# Machine-learning estimates (not first-principles results)

When Pr2TiO2P2 (R3m) is calculated with ML-r²SCAN, the modulus of rigidity (G) is 52 GPa.
We ran ML-r2SCAN with HSE06's shift on amorphous Te-Si-Se-Ge (25 at.% Si, 25 at.% Se and 15 at.% Ge, balance Te) (remark: a learned potential made the glass; this method failed a lab check) and found that its predicted band gap energy by the Tauc method is 1.19 eV.
We ran an ML model of the study of adsorption in HSE06+D4 (starting from r2SCAN+rVV10's structures) on the Zr2Sc2Sb2TeSe (103) surface (P4mm) and found that its ΔE_ads of H (HSE06-D4) is -0.86 eV.
When Ca8Al2Sn (I4/mmm) is calculated with ML-r²SCAN, the modulus of rigidity (G) is 20.1 GPa.
We ran ML-r²SCAN on Sr2Mg15Al2 (R-3m) and found that its predicted Eg is 0.00 eV.
When monolayer GaS on Zr(10-10) is calculated with ML-r2SCAN+rVV10 with HSE06 band edges (remark: this method failed a lab check), the Ec − EF at the interface is 1.74 eV.
We ran ML-r²SCAN on Zn2Cd6CuTe3O18 (C2) and found that its orientation-averaged linear expansion coefficient α(300 K) is 7.9 ×10⁻⁶ K⁻¹.
We ran ML-r2SCAN+U on Rb4Na3Fe4ReCl21 (P3m1) and found that its hole effective mass is 11.6 mₑ.